Estimates for ideal, clean interfaces

cubic YPt3 (100) grown on cubic SrTl (100); ML-predicted r²SCAN+rVV10; work of separation: 3.25 J/m²
P4132 Nb3Al2C(110) on Fd-3m Lu2Ti2O7(110); ML-predicted r²SCAN+rVV10 (remark: this method failed a lab check: work of separation); work of separation: 1.84 J/m²